Learned estimates of DFT results:

[ML-r2SCAN with HSE06 band edges] AlO4W [C2/m], point defect C_O, in the growth that favours it most (remark: further charges may be stable): formation energy with the Fermi level at midgap = 3.16 eV
[ML-DFT-HSE06] SSe3Y4 [Cmmm]: predicted VBM–CBM gap = 0.00 eV
[ML-DFT-r2SCAN] fcc W, dilute-limit Sb incorporation: enthalpy of dissolution of the solute from its elemental form = 2.24 eV
[ML-r2SCAN+rVV10] Pnma Mg2SiO4(101) on R-3m Ti8C5(01-15) (remark: this method failed a lab check): interfacial work of separation = 2.37 J m⁻²
[ML-DFT-r2SCAN] AgIr6Ru5 [Immm]: predicted VBM–CBM gap = 0.00 eV
[ML-r2SCAN+rVV10 with HSE06 band edges] I-42d AgInTe2(001) grown on Imm2 SrSi6N8(100), lattice match 2: valence band offset (AgInTe2 relative to SrSi6N8) = 2.08 eV
[ML-HSEsol] Ba3PbZrS6 [R-3c]: static relative permittivity = 26.0
[ML-HSE06 + spin-orbit coupling] InAlP (In content 87.5%)/InAlAs (In content 6.25%) interface on a (110) InP substrate (remark: this method failed a lab check): valence band offset (In0.875Al0.125P relative to In0.0625Al0.9375As) = -0.14 eV
[ML-DFT-r2SCAN] BaIrO3 [Pnma], paired Ir-on-Ba and Ba-on-Ir antisites, charge: 0: total energy change on exchanging the positions of two nearby atoms = 4.50 eV
[ML-DFT-r2SCAN] interface between Er5Si3 and Ge(110): interface energy per unit area = -0.56 J m⁻²
[ML-DFT-r2SCAN] HfIn2O5 [P1]: orientation-averaged linear expansion coefficient α(300 K) = 5.9 ppm/°C
[ML-DFT-r2SCAN] La3AuIn3 [C2/m]: elastic shear modulus = 24.5 GPa